Crystal, Symmetry, System, Theory, Remark, Result
Pm-3m YMg(110) grown on Pnma HfSi(210), -, -, ML-r2SCAN+rVV10, -, contact potential -0.5 eV
Rb2NaPaTe4, P2/m, at 300 K, ML-r2SCAN+rVV10, -, lattice thermal conductivity in 100 nm grains 0.9 W/(m K)
barium carbonate, "Pnma, orthorhombic", phosphorus dopant on an oxygen site, ML-r2SCAN with HSE06 band edges, further charges may be stable, transition level below conduction band (0/-1) 2.9 eV
LuHf8Sc4Ti3C16, Pm, -, ML-r2SCAN, -, unscreened plasma energy of free electrons 3.6 eV
Zr(0001)/Ta₂O₅(100) (B-type pentoxide type), -, -, ML-r2SCAN+rVV10, this method failed a lab check, work of adhesion (at most twice the metal's surface energy) 2.8 J/m²
SbN₂F, "I4/mmm, tetragonal", -, ML-r2SCAN shifted to the HSE06 gap+SOC, -, direct absorption at 589 nm 0 per μm
C₁₃H₁₉I₂GeO, "R3m, rhombohedral", -, ML-r2SCAN+rVV10 shifted to the HSE06 gap, -, Abbe number 15
NiAl(110)/Y₂O₃(110) (bixbyite type), -, -, ML-r2SCAN+rVV10, this method failed a lab check, contact angle 110 degrees
BaSi₇N₁₀, "Pc, monoclinic", carbon dopant on a nitrogen site, ML-HSE06, further charges may be stable, transition level below conduction band (0/-1) 3.5 eV
TiWVO₆, "P4₂nm, tetragonal", -, ML-r2SCAN+U, -, magnetisation 0.05 T
Ca₃HgTi₄O₁₂, "Pm, monoclinic", -, ML-r2SCAN, -, Young's modulus 226 GPa
Cu₂MgGeTe₄, "I-4, tetragonal", -, ML-r2SCAN+rVV10 and r2SCAN, -, largest clamped film e31f 0.07 C/m²